Surrogate-model predictions.

Compound	Symmetry	Theory	Remark	Result
ordered Hg<sub>0.5</sub>Zn<sub>0.5</sub>Se	C2/c	ML-r²SCAN	-	formation energy from the elements -0.48 eV per atom
In<sub>x</sub>Al<sub>1−x</sub>As (x = 0.125)/AlAs<sub>1−x</sub>P<sub>x</sub> (x = 0.3125) heterojunction (substrate: In<sub>0.5625</sub>Al<sub>0.4375</sub>P(001))	-	ML-HSE06 with spin–orbit coupling	this method failed a lab check	E<sub>c</sub>(AlAs<sub>0.6875</sub>P<sub>0.3125</sub>) - E<sub>c</sub>(In<sub>0.125</sub>Al<sub>0.875</sub>As) -0.24 eV
AcTi<sub>8</sub>Pd<sub>4</sub>C<sub>3</sub>(30-1) surface	C2/c	ML-r²SCAN	-	surface energy γ 1.75 J/m^2
Mg<sub>4</sub>SnAs<sub>4</sub>	Pnma	ML-r2SCAN and r2SCAN+rVV10	-	low-frequency dielectric constant 21.1
KGd<sub>3</sub>MgTiO<sub>8</sub>	P-1	ML-HSE	-	predicted band gap 4.80 eV
Cs<sub>3</sub>TlSb<sub>2</sub>(110) surface	Ibam	ML-r2SCAN+rVV10	-	surface energy γ 0.22 J/m^2
C<sub>7</sub>H<sub>8</sub>N<sub>2</sub>OS<sub>2</sub>	P-1	ML-HSE	-	predicted band gap 3.33 eV
ZnO(0001) with a MgEr overlayer	-	ML-r²SCAN	-	interface energy E<sub>int</sub> -7.10 J/m^2
ML BiOBr supported on Cr(110)	-	ML-r2SCAN+rVV10	-	energy per unit area to separate the interface into unrelaxed slabs 0.90 J/m^2
Rb2VCl3F	Immm	ML-r2SCAN+U	-	predicted band gap 3.11 eV
amorphous Mg<sub>0.41</sub>Si<sub>0.3</sub>La<sub>0.29</sub>O<sub>1.445</sub>	-	ML-r2SCAN+rVV10	a learned potential made the glass	ΔE<sub>form</sub> -3.26 eV per atom
NbRu(101) on Ta<sub>2</sub>Se<sub>3</sub>(10-1)	-	ML-r2SCAN+rVV10	this method failed a lab check	ideal work of separation (W<sub>sep</sub>) 1.80 J/m^2